README: all listed values are machine-learned estimates of what the stated method would give and should not be cited as calculations or measurements. Some random noise has been added.

Note that the surrogate HSE06 pair dissociation energy (energy needed to split the neutral pair into isolated neutral defects) for a pair of adjacent defects in SiGe, ordered as zinc blende (the real alloy is random) comprising Pd occupying one Si site and a single Nb interstitial is 1.5 eV.
Going by surrogate HSE06, the neutral-pair binding energy (positive when the pair is more stable than its separate neutral parts) for a pair of adjacent defects in SiGe comprising one Nb atom in place of a host Ge atom and Cu at an interstitial site should be about 0.9 eV.
Turning to the 1NN complex of a single Mg atom replacing Si with Ca at a site normally held by Si in Si, the surrogate HSE06 pair stabilization energy (energy saved by combining two neutral defects into a neutral complex) amounts to 2.01 eV.
This section concerns one O atom in an interstitial position and an interstitial vanadium atom side by side in silicon, whose pairing energy (isolated neutral defects minus neutral pair, positive if bound) in surrogate HSE06 is 0.8 eV.
The neutral-pair binding energy for a complex of substitutional Sb on the Si site and interstitial vanadium at nearest-neighbour separation in silicon, according to surrogate HSE06, is about 0.3 eV.
Surrogate HSE06 | the complex formed when an extra Co atom between lattice sites joins a monovacancy with two Al substituted in its first shell in silicon | neutral-interstitial binding energy | about 2.4 eV
With exchange and correlation described by surrogate HSE06, the binding energy (neutral pair relative to its separate neutral parts, positive if bound) for a defect pair in Ge (Fd-3m) with an interstitial Au atom next to Pd on a host lattice site is 1.3 eV.
In this work, the complex binding energy (sum of the two neutral formation energies minus that of the neutral pair) for a single Li interstitial with the Re-on-Si substitution as its nearest neighbour in silicon at the surrogate HSE06 level is 1.6 eV.
Estimated binding energy (energy released when two neutral defects form a neutral pair) for the nearest-neighbour pair of Sn at a site normally held by Ge and a single Al interstitial in germanium (surrogate HSE06): 0.27 eV.
At the surrogate HSE06 level, the attachment energy (one extra neutral interstitial joining a neutral cluster, positive if bound) for an interstitial Pt atom trapped by a vacancy whose nearest neighbours include four N in silicon is 0.4 eV.
The binding energy of the added interstitial that surrogate HSE06 assigns to the vacancy-centred Sn3V cluster in Si (Fd-3m) after capturing a single Hf interstitial (remark: all defects neutral) is about 2.0 eV.
For the 1NN complex of the Mn_i defect with substitutional P on the Ge site in Ge (Fd-3m) (remark: all defects neutral), surrogate HSE06 gives the pair binding energy as 0.8 eV.
The pairing energy (isolated neutral defects minus neutral pair, positive if bound) obtained with surrogate HSE06 for the Cu interstitial in the first coordination shell of a single Bi atom replacing Ge in SiGe (F-43m) is 0.1 eV.
Surrogate HSE06 predicts the interstitial trapping energy (energy before capture minus energy after, neutral charge states throughout) for Cl at an interstitial site held at the vacancy-dopant cluster Ge3V in Si to be 3.5 eV.
